Machine-learning estimates, not calculations

Within surrogate r2SCAN, the Si_Zn-V_Zn pair carrying total charge 0 in ZnSe (zinc-blende) is found to have an activation energy for migration of 1.84 eV.
S migration by the vacancy mechanism in SnO [P4/nmm] (tetragonal, on O's site, paired with a vacancy of O, charge +2) was studied in ML-predicted r2SCAN, where its migration barrier equals 1.45 eV.
The Pd interstitial [+1] in quartz-type GeO2 was studied in surrogate r2SCAN, where its rate-limiting migration barrier equals 0.51 eV.
The N interstitial carrying total charge -1 in monoclinic HfO2 was studied in surrogate r2SCAN, where its migration barrier equals 2.1 eV.
Lu on the C site paired with a C vacancy in charge state +3 in SiC (4H) was studied in ML-predicted r2SCAN, where its hopping barrier for long-range diffusion equals 5.21 eV.
Nb interstitial with charge +1 in Ge [Fd-3m] (diamond-cubic) was studied in surrogate r2SCAN, where its energy barrier for diffusion (excluding formation) equals 1.3 eV.
Within surrogate r2SCAN, B interstitial, q = +3 in bixbyite Y2O3 is found to have a kinetic barrier to long-range diffusion of 1.89 eV.
Within estimated r2SCAN, the interstitial Ga atom carrying total charge +3 in ZnTe (zinc-blende) is found to have an activation energy for migration of 1.06 eV.
Within ML-r2SCAN, Sr migration by the vacancy mechanism in BeO [P63mc] (wurtzite, on Be's site, paired with a vacancy of Be, charge -2) is found to have a long-range migration barrier of 2.39 eV.
Within estimated HSE06, migration of interstitial Mn in InGaZnO4 [P2/m] (ordered crystalline, charge +4) is found to have a migration barrier of 1.52 eV.
Within estimated HSE06, interstitial Sc atoms with charge +3 in HfZrO4 [Pc] (ordered ferroelectric) is found to have a kinetic barrier to long-range diffusion of 2.48 eV.
Within surrogate r2SCAN, interstitial Ni, q = +2 in InGaAs2 (ordered zinc-blende) is found to have a diffusion barrier of 0.54 eV.
Mobile interstitial Re in charge state +2 in C (diamond-cubic) was studied in ML-predicted HSE06, where its migration barrier equals 2.92 eV.
Hafnium migration by the interstitial mechanism in Si2N2O [Cmc21] (orthorhombic, charge +4) was studied in ML-predicted HSE06, where its activation energy for migration equals 1.58 eV.
Within surrogate r2SCAN, diffusing W interstitials in the +6 charge state in In2O3 [Ia-3] (bixbyite) is found to have a rate-limiting migration barrier of 1.79 eV.
Interstitial Al atoms [+1] in Ga2O3 [C2/m] (β-phase) was studied in ML-r2SCAN, where its rate-limiting migration barrier equals 1.26 eV.
Within ML-predicted HSE06, Ta_int^+1 in bixbyite Sc2O3 is found to have an energy barrier for diffusion (excluding formation) of 2.21 eV.
Within estimated r2SCAN, the -3 state of vacancy-assisted Ti on Cd sites (with V_Cd) in zinc-blende CdTe is found to have an energy barrier for diffusion (excluding formation) of 1.38 eV.
Within surrogate HSE06, interstitial Ru in the +1 charge state in AlAs (zinc-blende) is found to have a migration barrier of 1.1 eV.
The Ge_B-V_B pair in the 0 charge state in zinc-blende BAs was studied in ML-predicted r2SCAN, where its migration enthalpy equals 3.84 eV.
Within ML-estimated HSE06, the +3 state of diffusing Ni interstitials in Al2O3 [R-3c] (corundum) is found to have a kinetic barrier to long-range diffusion of 3.3 eV.
C_Ga with a neighbouring V_Ga with charge +2 in GaSb (zinc-blende) was studied in ML-estimated r2SCAN, where its rate-limiting migration barrier equals 2.3 eV.
Mn interstitial with charge +1 in InP [F-43m] (zinc-blende) was studied in ML-estimated HSE06, where its long-range migration barrier equals 0.69 eV.
Mn(i)(+3) in tetragonal ZrO2 was studied in surrogate r2SCAN, where its migration energy equals 2.03 eV.
Substitutional La on the Ta sublattice diffusing with a Ta vacancy in TaC (rock-salt) was studied in ML-estimated r2SCAN, where its long-range migration barrier equals 4.93 eV.
S_int with charge -2 in ZnO [P63mc] (wurtzite) was studied in estimated r2SCAN, where its rate-limiting migration barrier equals 1.03 eV.
Within ML-estimated HSE06, interstitially diffusing S carrying total charge +2 in SiGe [F-43m] (ordered zinc-blende) is found to have a migration barrier of 1.45 eV.
Within estimated r2SCAN, the N_O-V_O pair carrying total charge +3 in ZrSiO4 (zircon-type) is found to have a kinetic barrier to long-range diffusion of 2.05 eV.
Within ML-estimated HSE06, the interstitial Au atom carrying total charge +1 in cubic BN is found to have a migration barrier of 1.67 eV.
Within estimated HSE06, interstitial Fe atoms in charge state +1 in cuprite Cu2O is found to have an energy barrier for diffusion (excluding formation) of 0.38 eV.
Within ML-predicted r2SCAN, migration of interstitial Mn in AlN [P63mc] (wurtzite, charge +2) is found to have a rate-limiting migration barrier of 2.08 eV.
Within surrogate r²SCAN, vacancy-mediated vanadium diffusion on the Ir sublattice in iridium is found to have a migration barrier of 2.3 eV.